1. amorphous Ni38K28Si21Al13 oxide: ML-r2SCAN+rVV10 (remark: a learned potential made the glass) mass density 3.12 g/cm³
2. a-Fe0.65Si0.19B0.16: ML-r²SCAN (remark: a learned potential made the glass) mass density 6.72 g/cm³
3. amorphous Sb52Te40Se8: ML-r2SCAN+rVV10 (remark: a learned potential made the glass) mass density 5.89 g/cm³
4. amorphous Al45B20La18Si17 oxynitride with 38% N: ML-r2SCAN+rVV10 (remark: a learned potential made the glass) mass density 3.71 g/cm³
5. melt-quenched amorphous Se0.43In0.38S0.19: ML-r2SCAN+rVV10 (remark: a learned potential made the glass) mass density 5.18 g/cm³
6. a-Ni0.71Ta0.22Hf0.07: ML-r²SCAN (remark: a learned potential made the glass) mass density 12.21 g/cm³
7. melt-quenched amorphous La0.56Hf0.3Y0.14O1.65: ML-r2SCAN+rVV10 (remark: a learned potential made the glass) mass density 6.98 g/cm³
8. a-Ni0.81Sn0.1Y0.09: ML-r²SCAN (remark: a learned potential made the glass) mass density 8.46 g/cm³
9. amorphous Ge54Bi25P21 oxide: ML-r2SCAN+rVV10 (remark: a learned potential made the glass) mass density 4.92 g/cm³
10. amorphous Si57Sn23La13Ba7 oxynitride with 55% N: ML-r2SCAN+rVV10 (remark: a learned potential made the glass) mass density 4.54 g/cm³
11. melt-quenched amorphous S0.64Al0.36: ML-r2SCAN+rVV10 (remark: a learned potential made the glass) mass density 2.61 g/cm³
12. melt-quenched amorphous sodium oxynitride (NaO0.158N0.228): ML-r2SCAN+rVV10 (remark: a learned potential made the glass) mass density 2.66 g/cm³
13. a-Co0.91Zr0.09: ML-r²SCAN (remark: a learned potential made the glass) mass density 8.64 g/cm³
14. amorphous aluminum zirconium strontium oxide (Al0.57Zr0.28Sr0.15O1.565): ML-r2SCAN+rVV10 (remark: a learned potential made the glass) mass density 4.04 g/cm³
15. amorphous Al50Hf37Y13 oxide: ML-r2SCAN+rVV10 (remark: a learned potential made the glass) mass density 6.19 g/cm³
16. melt-quenched amorphous Si0.61Ge0.28Sn0.11Ox: ML-r2SCAN+rVV10 (remark: a learned potential made the glass) mass density 3.02 g/cm³
17. melt-quenched amorphous Si0.77Zn0.16Sn0.07Ox: ML-r2SCAN+rVV10 (remark: a learned potential made the glass) mass density 2.82 g/cm³
18. melt-quenched amorphous hafnium titanium silicon oxynitride (Hf0.4Ti0.33Si0.27O1.825N0.117): ML-r2SCAN+rVV10 (remark: a learned potential made the glass) mass density 5.77 g/cm³
19. melt-quenched amorphous Se0.59Ag0.24Ge0.1Te0.07: ML-r2SCAN+rVV10 (remark: a learned potential made the glass) mass density 5.77 g/cm³
20. melt-quenched amorphous Se0.54Te0.28As0.18: ML-r2SCAN+rVV10 (remark: a learned potential made the glass) mass density 4.84 g/cm³
21. melt-quenched amorphous W0.83Al0.1Ti0.07Ox: ML-r2SCAN+rVV10 (remark: a learned potential made the glass) mass density 5.12 g/cm³
22. melt-quenched amorphous Nb0.89Ti0.11Ox: ML-r2SCAN+rVV10 (remark: a learned potential made the glass) mass density 4.14 g/cm³
23. melt-quenched amorphous Te0.58Se0.33Sb0.09: ML-r2SCAN+rVV10 (remark: a learned potential made the glass) mass density 5.43 g/cm³
24. melt-quenched amorphous Hf0.47Al0.27Te0.26O1.86: ML-r2SCAN+rVV10 (remark: a learned potential made the glass) mass density 6.83 g/cm³
25. amorphous Nb45La36Si19 oxide: ML-r2SCAN+rVV10 (remark: a learned potential made the glass) mass density 4.94 g/cm³
26. melt-quenched amorphous Ta0.54Ti0.29Zn0.17O2.1: ML-r2SCAN+rVV10 (remark: a learned potential made the glass) mass density 6.56 g/cm³
27. melt-quenched amorphous In0.57Al0.27Sn0.16O1.58: ML-r2SCAN+rVV10 (remark: a learned potential made the glass) mass density 6.00 g/cm³
28. amorphous Zn42Sn37Lu21 oxide: ML-r2SCAN+rVV10 (remark: a learned potential made the glass) mass density 6.99 g/cm³
29. amorphous Fe28Zr43Ni23Y6: ML-r²SCAN (remark: a learned potential made the glass) mass density 7.09 g/cm³
30. amorphous Hf69Zn17Si14 oxide: ML-r2SCAN+rVV10 (remark: a learned potential made the glass) mass density 8.03 g/cm³
31. melt-quenched amorphous Te0.35Ge0.29As0.25Se0.11: ML-r2SCAN+rVV10 (remark: a learned potential made the glass) mass density 5.10 g/cm³
32. amorphous Hf40Si36Zr24 oxynitride with 24% N: ML-r2SCAN+rVV10 (remark: a learned potential made the glass) mass density 6.24 g/cm³